SnSb<sub>2</sub>O<sub>6</sub> is described by an ML-estimated band gap of 3.0 eV.
Here we consider Na<sub>5</sub>GaSe<sub>4</sub> (Pbcn), which has an ML-estimated bandgap of 2.70 electron volts.
# room-temperature ML-estimated fundamental band gap for Na3O4 (P21/c)
value = '2.51 eV'
The ML-estimated forbidden gap of Sr<sub>2</sub>BaWO<sub>6</sub> is 3.5 eV.
Specification: ML-estimated band gap of neodymium pyrogermanate (Nd<sub>2</sub>Ge<sub>2</sub>O<sub>7</sub>), 5.0 electron-volts
The ML-estimated band gap of Ba<sub>0.17</sub>Sr<sub>1.83</sub>ZnWO<sub>6</sub> is generally given as 3.6 electronvolts.
The room-temperature ML-estimated band gap in orthorhombic CsTa0.97Nb0.03O3 (Pnma, No. 62) is 3.78 electronvolts.
Parameter used for Er<sub>3</sub>Mn<sub>2</sub>Ag<sub>3</sub>S<sub>10</sub> — ML-estimated band-gap energy: 1.61 eV